Crystal; Symmetry; Case; Theory; Remark; Result
ZnO2; Pa-3; interstitial H; ML-hybrid DFT (HSE06); further charges may be stable; (-/0) acceptor level above the valence band 0.8 eV
In0.625Ga0.375As0.875P0.125/InGaAs (In content 62.5%) heterojunction on InP(001); -; -; ML-HSE06+SOC; this method failed a lab check; hole barrier from In0.625Ga0.375As0.875P0.125 into In0.625Ga0.375As -0.1 eV
Ba3La6Pt3Rh4; R3; (10-11) surface; ML-DFT (r2SCAN); -; electron work function 2.5 eV
P1 Se3 Y1; P2_12_12_1; -; ML-r²SCAN+rVV10; -; G 18 GPa
a-Sc0.6Si0.4O1.03N0.44/Ge7Sn stack; -; -; ML-r²SCAN with hybrid band edges; "a learned potential made the glass; this method failed a lab check"; conduction band offset (Sc0.6Si0.4O1.03N0.44 relative to Ge7Sn) 3.1 eV
Hf2Pd2AlSb; I-42d; P on Sb's site; ML-hybrid DFT (HSE06); further charges may be stable; (0/+) donor level above the valence band 0.1 eV
Al2 Mg3 N4; C2/c; -; ML-hybrid DFT (HSE06); -; enthalpy of formation -1.0 eV per atom
GaW/a-SiO2 interface; -; -; ML-DFT (r2SCAN); a learned potential made the glass; unrelaxed work of adhesion 0.1 J/m^2
silver tetrachloropalladate; Cmce; -; ML-hybrid DFT (HSE06); -; estimated band gap E_g 2.3 eV
Co1 Ni2 Ti1; Cmcm; -; ML-DFT (r2SCAN); -; bare plasma frequency ω_pl 2.9 eV
Ta3W2Ni4; P4/mmm; -; ML-DFT (r2SCAN); -; estimated band gap E_g 0.0 eV
AgTa0.25Sb0.75O3/PbTiO3 on La0.5Bi0.5GaO3(001); -; -; an ML model of a dielectric-dependent hybrid+SOC; this method failed a lab check; electron barrier from AgTa0.25Sb0.75O3 into PbTiO3 0.9 eV